Estimated by a model fitted to DFT

| compound | method | remark | interfacial work of separation [J m⁻²] |
|---|---|---|---|
| Tl (10-10) (P6_3/mmc) grown on LaAlO3 (01-12) (R-3c) | ML-r2SCAN+rVV10 | this method failed a lab check: work of separation | 0.92 |
| Y4C5 (010) (Pbam) grown on TaB (001) (Cmcm) | ML-r2SCAN+rVV10 | - | 3.64 |
| TiW (111) (Fd-3m) [bcc (111)] grown on ZnS (111)A (F-43m) | ML-r2SCAN+rVV10 | this method failed a lab check: work of separation | 2.79 |
| CdSnP2 (100) (I-42d) grown on HfGeTe4 (010) (Cmc2_1) | ML-r2SCAN+rVV10 | - | 0.43 |
| V3B2 (201) (P4/mbm) grown on ZrIr3 (100) (Pm-3m) | ML-r2SCAN+rVV10 | - | 5.83 |
| TiAl (101)/CaWO4 (001) | ML-r2SCAN+rVV10 | this method failed a lab check: a work of adhesion's change between two substrates | 1.44 |
| TiN (100) (Fm-3m) grown on Sc2O2S (0001) (P6_3/mmc) | ML-r2SCAN+rVV10 | this method failed a lab check: work of separation | 1.4 |
| SrSb2O6 (11-20) (P-31m) grown on InSe (0001) (R3m) | ML-r2SCAN+rVV10 | - | 0.31 |
| Pd (111)/SrVO3 (110) | ML-r2SCAN+rVV10 | this method has passed no lab check, and failed one on pairs that react | 1.3 |
| CaSb2O6 (10-12) (P-31m) grown on Ar (100) (Fm-3m) | ML-r2SCAN+rVV10 | - | 0.16 |
| Mo (110)/CaMoO4 (001) | ML-r2SCAN+rVV10 | this method failed a lab check: a work of adhesion's change between two substrates | 1.75 |
| WN (0001) (P-6m2) grown on Er2O2Se (0001) (P-3m1) | ML-r2SCAN+rVV10 | this method failed a lab check: work of separation | 2.51 |